# Properties predicted by machine learning for known or invented materials (not calculations)

ML-r2SCAN+rVV10 predicts that 2L-Cu3Se2O6Cl2 (remark: this method failed a lab check) has a work of separation of 0.270 J m-2.
ML-r2SCAN on a learned potential's paths predicts that O vacancy (V_O) diffusion in cubic perovskite GdAlO3 (ion charge: -2, path: the easiest) has a migration barrier E_m of 0.51 eV.
ML-r2SCAN+rVV10 gives a film of TiSi2(010) (Cmcm) on rhombohedral YF3(01-12), coincidence cell 4 (remark: this method failed a lab check) a work of separation of 0.89 J m-2.
ML-r2SCAN gives Sc21Ag7B2Pt13 (space group P2_1/m, no. 11) a ħω_p of 2.29 eV.
ML-r2SCAN gives BaZrS3 (space group R3, no. 146) an electron band mass of 0.72 m_0.
ML-r2SCAN predicts that the BiMn2ScO6(01-12) surface (space group R3, no. 146) has an ionisation energy of 4.53 eV.
ML-r2SCAN+rVV10 with HSE06 band edges predicts that 1L-GeS/CoSi2(110) (remark: this method failed a lab check) has an E_c − E_F at the interface of 1.23 eV.
ML-r2SCAN gives La3Zn10GaS16 (space group P21) a r2SCAN high-frequency relative permittivity of 5.93.
ML-r2SCAN predicts that the Nb–Ga exchange defect in NbRuGa4 (space group I4/mcm, no. 140) (charge: 0) has a total energy change on exchanging the positions of two nearby atoms of 1.69 eV.
ML-r2SCAN predicts that a neutral Rh vacancy in Nb2Rh2GaSb (space group I-42d, no. 122) (Rh-rich) has a defect formation energy of 3.79 eV.
ML-r2SCAN gives the Li3FeSiO5(100) surface (space group Pna2_1, no. 33) an ionisation energy of 5.19 eV.
ML-r2SCAN gives amorphous Hf48Si32Mg20 oxide (remark: a learned potential made the glass) a static dielectric constant ε_0 of 11.7.
ML-r2SCAN gives RhGe on c-BN(001) an interface energy per unit area of 4.67 J m-2.
ML-PBEsol gives V2TiAlB4 (space group P-6m2, no. 187) a formation energy from the elements of -0.80 eV atom⁻¹.
ML-r2SCAN gives the BaAl2B2O7(110) surface (space group Cmcm, no. 63) an ionisation energy of 6.38 eV.
ML-r2SCAN+rVV10 with HSE06 band edges gives P63mc MoN(10-10) on Ia-3 Gd2O3(110) (remark: this method failed a lab check; 4f levels left out) an E_c − E_F at the interface of 1.54 eV.
ML-r2SCAN gives SiO2/HfO2 (amorphous, oxide dipole layer with Th/Pr = 75/25) (remark: a learned potential made the glass; this method failed a lab check; the HfO2 is largely crystalline) a gate threshold voltage shift of -0.441 V.
ML-HSE06 gives glassy Sc-doped Ga2O3 (13 cation % Sc) (remark: a learned potential made the glass) an estimated bandgap with tail states of 4.26 eV.
ML-r2SCAN predicts that Y6As2Te3S (space group C2/m) has a resistivity ρ at 300 K of 44.4 μΩ cm.
ML-r2SCAN+rVV10 predicts that glassy aluminum lanthanum silicon oxide (Al0.82La0.13Si0.05O1.525) (remark: a learned potential made the glass) has a Young's modulus (Y) of 129 GPa.
ML-PBEsol gives the YMgZr2N(211) surface (space group P4/mmm, no. 123) a specific surface energy of 1.67 J m-2.
ML-r2SCAN gives the (11-20) surface of Ti2Se3 (space group R-3) a vacuum work function of 4.84 eV.
ML-r2SCAN+D4 predicts that Si3BiH2 (space group C2/m, no. 12) has an isotopically pure average lattice thermal conductivity at 300 K (r2SCAN, BTE) of 6.7 W m-1 K-1.
ML-r2SCAN gives Tc2NiCu6 (space group P-3m1, no. 164) a G of 69 GPa.